# ML estimates for real and hypothetical materials (not first-principles results)

We ran ML-r2SCAN and r2SCAN+rVV10 on RaHfS3 in I4/mcm and found that its birefringence is 0.024. When YCrPtZn in F-43m is calculated with ML-DFT (r2SCAN), the rms Fermi velocity is 4.82 ×10⁵ m/s. When TaGaB4 in P6/mmm, No. 191 is calculated with ML-DFT (PBEsol), the volume is 9.19 Å³ per atom. We ran ML-DFT (r2SCAN) on RbKH2 in R-3m and found that its distance to the next valence band is 0.126 eV. When the Ni(001)/NaCl(001) interface is calculated with ML-r2SCAN+rVV10, the spacing is 2.54 Å. When RaZrSn3O9 in P-6c2 is calculated with ML-DFT (r2SCAN), the largest longitudinal g is 6 mV m/N. We ran ML-DFT (r2SCAN) on TiTaHf6 in P4/mmm and found that its reflectance (650 nm) is 59.4 %. We ran ML-r2SCAN+U shifted to the HSE06 gap on Mg5Dy8Mn4O21 in I4/m, No. 87 and found that its refractive index at 589 nm (across c) is 1.98.